Estimated by a model fitted to DFT

- bromellite (BeO), Ag on Be's site next to Zr on Be's site: ML-estimated HSE06 (remark: shallow levels aren't counted) transition level above valence band (-1/-3) 9 eV
- 4H-silicon carbide (P6_3mc, No. 186), Cu–Cl defect pair (Cu_i–Cl_C): surrogate HSE06 (remark: shallow levels aren't counted) transition level above valence band (+1/0) 2.48 eV
- alpha-quartz SiO2 (P3221), Br on O's site next to C on O's site: ML-HSE06 (remark: shallow levels aren't counted) transition level above valence band (+1/0) 3.39 eV
- monoclinic hafnium oxide, Ni–Mn defect pair (Ni_i–Mn_i): ML-estimated HSE06 (remark: shallow levels aren't counted) transition level above valence band (0/-1) 4.32 eV
- cubic boron nitride, P–As defect pair (P_N–As_N): ML-estimated HSE06 (remark: shallow levels aren't counted) transition level above valence band (+1/0) 1.34 eV
- alpha-alumina, Mn–C defect pair (Mn_i–C_Al): ML-HSE06 (remark: shallow levels aren't counted) transition level above valence band (-2/-3) 6.91 eV
- hexagonal germanium dioxide, Y–Cd defect pair (Y_Ge–Cd_Ge): ML-predicted HSE06 (remark: shallow levels aren't counted) transition level above valence band (-1/-2) 2.95 eV
- wurtzite ZnO (P63mc), C on Zn's site next to interstitial Cr: ML-estimated HSE06 (remark: shallow levels aren't counted) transition level above valence band (+5/+4) 0.01 eV
- wurtzite aluminum nitride (P6_3mc, No. 186), Mn–C defect pair (Mn_Al–C_Al): estimated HSE06 (remark: shallow levels aren't counted) transition level above valence band (0/-1) 4.37 eV
- bixbyite indium oxide, Cl–Be defect pair (Cl_i–Be_In): estimated HSE06 (remark: shallow levels aren't counted) transition level above valence band (+1/0) 0.83 eV
- tetragonal strontium titanate, Si–Ga defect pair (Si_Sr–Ga_O): ML-estimated HSE06 (remark: shallow levels aren't counted) transition level above valence band (+7/+5) 1.58 eV
- C (carbon) (Fd-3m, No. 227), Cu–C defect pair (Cu_i–C_i): surrogate HSE06 (remark: shallow levels aren't counted) transition level above valence band (+1/0) 1.87 eV
- monoclinic gallium oxide, Ni–Si defect pair (Ni_i–Si_Ga): ML-predicted HSE06 (remark: shallow levels aren't counted) transition level above valence band (+2/+1) 2.83 eV
- rutile SnO2 (P42/mnm), vacancy of Sn next to interstitial Cl: estimated HSE06 (remark: shallow levels aren't counted) transition level above valence band (-2/-3) 2.48 eV
- rhombohedral lanthanum aluminate (R-3c, No. 167), Mg–Ge defect pair (Mg_La–Ge_La): ML-estimated HSE06 (remark: shallow levels aren't counted) transition level above valence band (-2/-4) 5.04 eV
- diamond cubic silicon, Co–F defect pair (Co_i–F_Si): ML-HSE06 (remark: shallow levels aren't counted) transition level above valence band (+1/0) 0.33 eV